Machine-learning estimates, not calculations

orthorhombic InSbS3(001) covered by MAX-phase Zr2InN(0001) was studied in ML-estimated r2SCAN+rVV10 (remark: this method failed a lab check: work of separation), where its work per unit area to separate the interface into two free surfaces equals 3.83 J m⁻².

Al(001) on MgWO4(010) (wolframite structure) was studied in ML-estimated r2SCAN+rVV10 (remark: this method failed a lab check: a work of adhesion's change between two substrates), where its reversible work per unit area to separate the interface into two free surfaces equals 0.7 J m⁻².

Within ML-estimated r2SCAN+rVV10, rhombohedral RbTmO2(10-11) covered by tetragonal Ba2TiSi2O8(100) is found to have a work per unit area to separate the interface into two free surfaces of 0.76 J m⁻².

I-42d ZnSnP2(101) on Fd-3m Ge(110) was studied in ML-estimated r2SCAN+rVV10, where its work per unit area to separate the interface into two free surfaces equals 1.52 J m⁻².

Within ML-estimated r2SCAN+rVV10, cubic BaTe(100) covered by rhombohedral IrF3(10-11) is found to have a work per unit area to separate the interface into two free surfaces of 1.36 J m⁻².

Within ML-estimated r2SCAN+rVV10, rhombohedral CdCl2(0001) covered by CsCl-type NdZn(111) (remark: this method failed a lab check: work of separation) is found to have a work per unit area to separate the interface into two free surfaces of 0.99 J m⁻².

Within ML-estimated r2SCAN+rVV10, Fm-3m Th(111) on Pbcn Mo2C(101) is found to have a work per unit area to separate the interface into two free surfaces of 3.91 J m⁻².

Pnma YScO3(110) on P63/mmc BaNiO3(10-10) was studied in ML-estimated r2SCAN+rVV10, where its work per unit area to separate the interface into two free surfaces equals 1.27 J m⁻².

Within ML-estimated r2SCAN+rVV10, face-centered cubic Ag(100) covered by cubic YPt3(111) is found to have a work per unit area to separate the interface into two free surfaces of 2.56 J m⁻².

Fm-3m Au(111) on Im-3m W(110) was studied in ML-estimated r2SCAN+rVV10, where its work per unit area to separate the interface into two free surfaces equals 4.11 J m⁻².

the LaAlO3(10−10)/Ca(001) interface was studied in ML-estimated r2SCAN+rVV10 (remark: this method failed a lab check: a work of adhesion's change between two substrates), where its reversible work per unit area to separate the interface into two free surfaces equals 1.13 J m⁻².

CsCl-type YbPd(110) covered by tetragonal CuAl2(101) was studied in ML-estimated r2SCAN+rVV10, where its work per unit area to separate the interface into two free surfaces equals 2.62 J m⁻².